At the ML-r2SCAN with HSE06 band edges level, a PtSn4/ZnO(0001) Schottky junction (remark: this method failed a lab check) shows an electron barrier of -0.1 eV. According to an ML model of a learned potential, non-crystalline Se65Te26Si9 has a density of 4.4 g/cm³. At the ML-r2SCAN level, La17Sc6SbO36 (P1) (remark: without LO-TO splitting) shows a top optical phonon of 638 cm⁻¹. According to ML-r2SCAN+rVV10, non-crystalline GeO2–Y2O3 (75.8 mol% GeO2, 24.2 mol% Y2O3) (remark: a learned potential made the glass) has a Young's modulus of 88 GPa. According to ML-r2SCAN, a Ni2Si/6H-SiC(0001) Schottky junction has an interface energy of 1.9 J/m². At the ML-r2SCAN+rVV10 with HSE06 band edges level, the cubic ErSb(100)/cubic BAs(110) interface (remark: this method failed a lab check; 4f levels left out) shows an electron barrier of 1.3 eV. According to ML-HSE06 + SOC, AlAs0.3125P0.6875/Al0.0625Ga0.9375As0.875Sb0.125 on GaAs(001) (remark: this method failed a lab check) has an electron barrier from the first layer into the second of 0.3 eV. At the ML-r2SCAN+rVV10 level, non-crystalline B2O3–CaO–Al2O3–TiO2 (45.3 mol% B2O3, 28.1 mol% CaO, 10.9 mol% Al2O3, 15.6 mol% TiO2) (remark: a learned potential made the glass) shows a Young's modulus of 60 GPa.